A fitted model's guesses for real and hypothetical materials (not simulated directly).

With ML-r2SCAN meta-GGA, we obtain for the (10-11) Rh surface [P63/mmc] an E_vac − EF of 5.00 eV.
With ML-r2SCAN meta-GGA, we obtain for the (1 0 0) Ni3RhGa4 surface [P4/mmm] an E_vac − EF of 4.52 eV.
Calculations on the (210) surface of Ag2As [Fm-3m] with ML-r2SCAN meta-GGA yield an E_vac − EF of 4.73 eV.
With ML-r2SCAN meta-GGA, we obtain for the (01-12) FeCo2Ga5 surface [R-3m] an E_vac − EF of 4.50 eV.